Estimates from a network trained on simulations for possibly hypothetical materials (not calculations).

Calculations on rhombohedral Rb3Sc6Cu2Sb9Pt4 (space group R3m) with ML-r2SCAN meta-GGA yield a formation energy of -0.9 eV/atom.
With ML-r2SCAN meta-GGA, we obtain for cubic PuB12 (plutonium dodecaboride) (space group Fm-3m) a formation energy of -0.3 eV/atom.